Predictions of a model fitted to DFT for known or invented materials

| crystal | space group | case | method | remark | result |
|---|---|---|---|---|---|
| Br3CuNa | No. 62 | (011)-oriented surface | ML-r2SCAN+rVV10 | - | ionization energy 6.61 eV |
| Zn3ScN3 | P63/mcm | - | ML-r²SCAN | - | effective hole mass 0.76 m_0 |
| Cu3Au(111)/WO3(001) | - | - | ML-r2SCAN+rVV10 | this method failed a lab check | work of separation 0.73 J/m² |
| non-crystalline Ag11Ta2Te87 | - | - | ML-r2SCAN+rVV10 | a learned potential made the glass | elastic modulus (E) 24.8 GPa |
| Co3Hf/amorphous SiO2 interface | - | - | ML-r²SCAN | a learned potential made the glass; this method failed a lab check | effective work function (EWF) 3.99 eV |
| amorphous Si94Hf6 oxide | - | - | ML-r²SCAN | a learned potential made the glass | static relative permittivity εr 4.17 |
| HfMo2 on InGaP2(001) | - | - | ML-r²SCAN | - | energy per unit interface area -0.12 J/m² |
| CaCl4Rb2 | No. 139 | (001)-oriented surface | an ML model of the study of adsorption in HSE06+D4 (starting from r2SCAN's structures) | - | energy of adsorption of sulfur from D4-corrected HSE06 1.21 eV |
| LaZn5/CdSe(10-10) Schottky contact | - | - | ML-r2SCAN with HSE06 band edges | this method failed a lab check | n-type Schottky barrier height -0.36 eV |
| Cd3Cu17O20 | No. 81 | - | ML-r²SCAN | - | Tr(κL)/3 of the isotopically pure material at 300 K (BTE, r2SCAN functional) 6.7 W/(m·K) |
| ordered CdSi3.75Ge0.25Te0.5S8.5 | No. 8 | - | ML-r²SCAN | - | ε(0) 6.9 |
| amorphous Si35Hf34La31 oxynitride with 11% N | - | - | ML-r2SCAN+rVV10 | a learned potential made the glass | elastic modulus (E) 98 GPa |
| YH8C6N8O | No. 11 | - | ML-HSE06 | - | optical permittivity ε_opt 2.86 |
| S3Yb2 | No. 62 | - | ML-PBEsol+SOC | - | electrical resistivity at 300 K 83 micro-ohm cm |
| CuNb2Pd3 | No. 123 | - | ML-r²SCAN | - | ωp 5.58 eV |
| As4ClCuS3 | No. 57 | - | ML-r2SCAN+rVV10 | - | effective hole mass 1.89 m_0 |
| NbC(100)/monolayer WSe2 junction | - | - | ML-r2SCAN+rVV10 with HSE06 band edges | this method failed a lab check | n-type Schottky barrier height 0.35 eV |
| HfO3Zn | No. 148 | (11-20)-oriented surface, from the bulk band edges | ML-r2SCAN+U | - | ionization energy 7.65 eV |
| ordered Sr0.5Ca0.5Ru2O6 | No. 193 | - | ML-r2SCAN, quasi-harmonic to first order | - | αV/3 at 300 K (r2SCAN) 5.2 ppm/K |
| Ag2PbS4Si | No. 23 | substitutional vanadium impurity at the Ag site | an ML model of the study of a defect (r2SCAN, against HSE06's band edges) | further charges may be stable | formation energy of the defect with the Fermi level at mid-gap, under growth conditions that favour it 1.53 eV |
| ZrGa2 on AlP(001) | - | - | ML-r²SCAN | - | energy per unit interface area 0.82 J/m² |
| HfO6Ti2 | No. 141 | - | ML-r²SCAN | without LO-TO splitting | highest optical phonon frequency at Γ 829 cm^-1 |
| ordered Mg0.5Zn0.5SrO2 | No. 74 | - | ML-r²SCAN | - | ε(0) 23.8 |
| bilayer FeB2N2H10 | - | - | ML-r2SCAN+rVV10 | this method failed a lab check | work of separation 0.307 J/m² |
| In(101)/Sn-terminated CaSnO3(010) | - | - | ML-r2SCAN+rVV10 with HSE06 band edges | - | n-type Schottky barrier height 1.01 eV |
| ordered Ba0.5Sr0.5CuO2 | No. 38 | (104)-oriented surface, from the bulk band edges | ML-HSE06 | - | ionization energy 4.88 eV |
| Ti2SnO6 | Pbcn | (110) surface | ML-r²SCAN | - | surface energy 1.28 J/m² |
| Sc2Au2GeSi | Amm2 | - | ML-r2SCAN+rVV10 | - | ΔHf -0.74 eV atom⁻¹ |
| non-crystalline S47As8Se45 | - | - | ML-r2SCAN+D3 | a learned potential made the glass | energy of formation per atom 0.07 eV atom⁻¹ |
| α-Ta(110)/monoclinic SrAl4O7(110) Schottky contact, lattice match 2 | - | - | ML-r2SCAN+rVV10 with HSE06 band edges | this method failed a lab check | n-type Schottky barrier height 1.26 eV |
| Ce2Mn4V2WO19 | Imm2 | - | ML-r2SCAN+U | - | effective hole mass 5.9 m_0 |
| F5RaSc | No. 15 | - | ML-HSE06 | - | optical permittivity ε_opt 2.32 |